Estimated by a model fitted to DFT

crystal	case	method	reaction energy gain for Ag_Si(0) + Cr_Si(+1) → Ag_Si–Cr_Si(+1) [eV]
SiGe, ordered as zinc blende (the real alloy is random)	Cr on the Si sublattice immediately neighbouring a single Ag atom replacing Si	ML-predicted HSE06	0.28